Machine-learning estimates, not calculations

When hexagonal V2GaC (0001) covered by cubic Nb3Au (110) is calculated with ML-predicted r2SCAN+rVV10, the work of separation is 4.86 J/m².